# Approximate values from a learned model for materials that may not exist (not first-principles results)

With ML-r²SCAN+rVV10, we obtain for a-P0.5Al0.44Y0.06O1.13N0.58 (remark: a learned potential made the glass) a formation energy of -2.2 eV/atom.
With ML-r²SCAN+rVV10, we obtain for a-(HfO2)0.813(Al2O3)0.099(ZrO2)0.088 (remark: a learned potential made the glass) a formation energy of -3.6 eV/atom.
Calculations on Bi90Sb10 metallic glass with ML-r²SCAN+rVV10 (remark: a learned potential made the glass) yield a formation energy of 0.0 eV/atom.
With ML-r²SCAN+rVV10, we obtain for a-Ag32Sb19P18S31 (at.%) (remark: a learned potential made the glass) a formation energy of 0.0 eV/atom.
Calculations on a-Si37B29C21O13 (at.%, ρ = 1.994 g/cm³) with ML-r²SCAN+rVV10 (remark: a learned potential made the glass) yield a formation energy of -0.1 eV/atom.
Calculations on a-B45C32N23 (at.%, ρ = 3.231 g/cm³) with ML-r²SCAN+rVV10 (remark: a learned potential made the glass) yield a formation energy of -0.1 eV/atom.
With ML-r²SCAN+rVV10, we obtain for a-(TiO2)0.61(WO3)0.39 (remark: a learned potential made the glass) a formation energy of -2.8 eV/atom.
Calculations on a-(HfO2)0.453(ZrO2)0.384(La2O3)0.163 with ML-r²SCAN+rVV10 (remark: a learned potential made the glass) yield a formation energy of -3.7 eV/atom.
With ML-r²SCAN+rVV10, we obtain for a-Co73C16H11 (at.%, ρ = 1.436 g/cm³) (remark: a learned potential made the glass) a formation energy of 0.4 eV/atom.
With ML-r²SCAN+rVV10, we obtain for a-Sb52P13Te32S3 (at.%) (remark: a learned potential made the glass) a formation energy of 0.1 eV/atom.
Calculations on amorphous Fe67Pt11Al22 with ML-r2SCAN (remark: a learned potential made the glass) yield a formation energy of -0.1 eV/atom.
Calculations on amorphous P44Zn23Ta17Ti16 oxide with ML-r²SCAN+rVV10 (remark: a learned potential made the glass) yield a formation energy of -2.6 eV/atom.
Calculations on a-(MgO)0.658(Ta2O5)0.188(La2O3)0.154 with ML-r²SCAN+rVV10 (remark: a learned potential made the glass) yield a formation energy of -3.2 eV/atom.
Calculations on amorphous Zr71Bi29 oxide with ML-r²SCAN+rVV10 (remark: a learned potential made the glass) yield a formation energy of -3.1 eV/atom.
Calculations on a-Zn9Sb12Se79 (at.%) with ML-r²SCAN+rVV10 (remark: a learned potential made the glass) yield a formation energy of -0.1 eV/atom.
With ML-r²SCAN+rVV10, we obtain for amorphous Si55B45 oxynitride with 59% N (remark: a learned potential made the glass) a formation energy of -1.6 eV/atom.
With ML-r2SCAN, we obtain for amorphous Fe54Hf24C9Ni13 (remark: a learned potential made the glass) a formation energy of 0.0 eV/atom.
Calculations on a-Te0.72Ge0.28O1.61N0.26 with ML-r²SCAN+rVV10 (remark: a learned potential made the glass) yield a formation energy of -1.2 eV/atom.
Calculations on a-C96H4 (ρ = 3.254 g/cm³) with ML-r²SCAN+rVV10 (remark: a learned potential made the glass) yield a formation energy of 0.6 eV/atom.
Calculations on a-Al2O3–La2O3 (59 mol% Al2O3, 41 mol% La2O3) with ML-r²SCAN+rVV10 (remark: a learned potential made the glass) yield a formation energy of -3.5 eV/atom.
With ML-r²SCAN+rVV10, we obtain for amorphous Ga34In32Sn24Zr10 oxide (remark: a learned potential made the glass) a formation energy of -2.0 eV/atom.
With ML-r²SCAN+rVV10, we obtain for amorphous Si73Ir27 oxide (remark: a learned potential made the glass) a formation energy of -2.6 eV/atom.
With ML-r²SCAN+rVV10, we obtain for amorphous Hf68Si18Al14 oxide (remark: a learned potential made the glass) a formation energy of -3.5 eV/atom.
Calculations on a-(Al2O3)0.724(ZrO2)0.138(MgO)0.138 with ML-r²SCAN+rVV10 (remark: a learned potential made the glass) yield a formation energy of -3.3 eV/atom.